Machine-learning estimates, not calculations

hexagonal Hf5Si3(0001)/cubic SnTe(111) interface by estimated r²SCAN+rVV10 (remark: this method failed a lab check: work of separation) → work of separation 2.49 J/m²
tetragonal TaP(103)/B3 BeTe(100) interface by estimated r²SCAN+rVV10 (remark: this method failed a lab check: work of separation) → work of separation 1.09 J/m²
orthorhombic CrB(010)/rhombohedral Zr3O(0001) interface by estimated r²SCAN+rVV10 → work of separation 5.31 J/m²
cubic HfRu(110)/monoclinic ZrTe3(001) interface by estimated r²SCAN+rVV10 → work of separation 1.81 J/m²
Pt(001)/HfSi(111) (FeB structure) by estimated r²SCAN+rVV10 (remark: this method has passed no lab check, and failed one on pairs that react) → work of separation 5.11 J/m²
cubic CoSi2(111)/cubic YNiBi(100) interface by estimated r²SCAN+rVV10 (remark: this method failed a lab check: work of separation) → work of separation 2.4 J/m²
hexagonal SrAgP(0001)/rhombohedral CdCl2(0001) interface by estimated r²SCAN+rVV10 → work of separation 0.57 J/m²
Au(001)/BeO(10−10) (wurtzite structure) by estimated r²SCAN+rVV10 (remark: this method failed a lab check: a work of adhesion's change between two substrates) → work of separation 0.62 J/m²
tetragonal Rb2CaH4(001)/cubic In2O3(100) interface by estimated r²SCAN+rVV10 → work of separation 1.42 J/m²
orthorhombic Nb2B3(010)/hexagonal CuS(0001) interface by estimated r²SCAN+rVV10 → work of separation 3.55 J/m²
cubic FeCo(110)/zircon-type NbBO4(100) interface by estimated r²SCAN+rVV10 (remark: this method failed a lab check: work of separation) → work of separation 1.56 J/m²
cubic SrTl(100)/hexagonal YSi2(10-10) interface by estimated r²SCAN+rVV10 → work of separation 1.73 J/m²